Approximate values from a learned model for materials that may not exist (not first-principles results):

ML-DFT-r2SCAN predicts that amorphous Ca37La31Ti32 (remark: a learned potential made the glass) has an energy of formation ΔE_f of 0.24 eV atom⁻¹.